Properties predicted by machine learning for possibly hypothetical materials (not first-principles results)

ML-r2SCAN meta-GGA predicts that RhTi8Nb8Sb7O48 in P1, No. 1 has a bulk modulus B_0 of 106 GPa.
an ML model of the study of a defect (r2SCAN+rVV10, against HSE06's band edges, with one trapped carrier's self-interaction removed) predicts that hydrogen at an interstitial site (H_{i}) in Cs2Co3Te4 in Fmmm, No. 69 (remark: further charges may be stable) has a defect formation energy E_f (E_F at midgap, most favorable chemical potentials) of 1.51 eV.
ML-r2SCAN meta-GGA gives Lu2CO in C2/c an unscreened plasma frequency of 1.05 eV.
ML-r2SCAN+rVV10 gives the (20-1) face of Ga14Se19 in C2, No. 5 (from the bulk band edges) a VBM depth below vacuum of 5.64 eV.